Estimates, from a fitted model

Table. ML-estimated E_g [eV].
C4.2Si2.8H10ClN2O2 | 6.06
Gd3WO6F3 | 4.07
VP3S2O11 | 2.56
Ag2 Mn1 S4 Sn1 | 1.87
Ba2 Cl1 N1 | 2.01
InKO2 | 3.81
Mn6CdBi6Te16 | 0.33
Ir4 La1 P12 | 0.52
Ce2MnIn6Se12S2 | 1.44
MnSbS3 (C2/m) | 1.40
La2.4Tb0.6Ga5O12 | 4.71
Bi1 O5 Tl1 Zr1 | 2.55
Ag0.4Li1.6PS3 | 2.84
Cs1 Lu1 Te3 Zn1 | 1.77
In3 Rb1 Se5 | 2.09
K2CoBr2.79Cl1.21 (#123) | 3.26
KRb2As | 0.74
Zn0.7Hg0.3Se | 1.34
Ba3Y0.85Tb0.15RhO6 | 2.29
Al3 Gd1 Te6 | 1.44
LiCBr3 (Pnma) | 4.27
Cd3 Pb2 Rb2 Se8 | 1.48
Ag1 Ba1 Sc1 Se3 | 1.75
Dy2 O4 Zn1 | 4.51
Cu0.35Ag0.65I | 2.88
Ba2 C4 Fe4 La2 O19 | 2.39
Bi4 O12 Zr3 | 3.13
Cd1 I1 Se1 | 2.26
Br1 Hg3 Sb1 Se4 | 2.02
Cs2 Ge1 Na2 O4 (#2) | 4.37
C8 Pd3 Si3 Sn1 Ti3 | 1.01
Sr3F0.828N0.092O0.06Sb | 0.99